# Approximate values from a learned model for possibly hypothetical materials

According to ML-DFT (r2SCAN), YMn2Al2BiO10 (Pmn21) has a B0 of 201 GPa.

At the ML-r2SCAN with HSE06's shift level, amorphous Ni46Y32Al22 oxynitride with 50% N (remark: a learned potential made the glass; this method failed a lab check) shows an estimated Tauc band gap of 3.11 eV.

At the ML-r2SCAN+rVV10 with HSE06 band edges level, C(As) in BaGe2As2 (P42mc) (in the growth that favours it most) (remark: further charges may be stable) shows a defect formation energy E^f for a mid-gap Fermi level of 2.70 eV.

At the ML-r2SCAN with HSE06's shift level, a-SiGeON (26.3 at.% Si, 10.7 at.% Ge, 40.9 at.% O and 22 at.% N) (remark: a learned potential made the glass; this method failed a lab check) shows an estimated Tauc band gap of 4.47 eV.

At the ML-DFT (r2SCAN) level, MgTiN2 (P-62m) shows a B0 of 203 GPa.

According to ML-r2SCAN+rVV10 with HSE06 band edges, the GaAs (110)/AgTcO4 (112) interface has a valence band offset Ev(film) − Ev(substrate) of 2.12 eV.

According to ML-DFT (r2SCAN), MgVSiO4(101) (Imma) has a VBM depth below vacuum of 2.76 eV.

At the ML-DFT (r2SCAN) level, ordered Sr1.5Ca0.5GeO3 (P-3m1) shows an effective mass of electrons of 0.76 mₑ.